Task: estimate the ML-DFT (r2SCAN) result for the (101) surface plane of Al2Mg4Te7 in No. 5 (from the bulk band edges).
Answer: E_vac − E_VBM 5.91 eV

Q: What does ML-DFT (r2SCAN) give for a dilute Mn solute in Ir in Fm-3m?
A: The solution enthalpy referenced to the pure solute element is -0.92 eV.

Q: What does ML-r²SCAN and r²SCAN+rVV10 give for Hg3Mg7Se2S2O6 in No. 164?
A: The ε(0) is 14.8.

Task: estimate the ML-DFT (r2SCAN) result for Ir2V3Ru in R-3m.
Answer: intraband plasma frequency 4.13 eV